Estimates for ideal, clean interfaces

Task: estimate the ML-predicted r²SCAN+rVV10 result for tetragonal CsAgO(110) on a tetragonal MnO2(110) substrate.
Answer: work of separation 0.74 J/m²

Task: estimate the ML-predicted r²SCAN+rVV10 result for rhombohedral Al2O3(0001) on a trigonal La2O2S(0001) substrate.
Answer: work of separation 1.74 J/m²

Q: What does ML-predicted r²SCAN+rVV10 give for Pb(001)/Y-terminated YB2(11−21) (aluminium diboride type) (remark: this method has passed no lab check, and failed one on pairs that react)?
A: The work of separation is 1.45 J/m².

Q: What does ML-predicted r²SCAN+rVV10 give for α-Pt2Si(100) on a tetragonal Sr4As2O(001) substrate (remark: this method failed a lab check: work of separation)?
A: The work of separation is 1.46 J/m².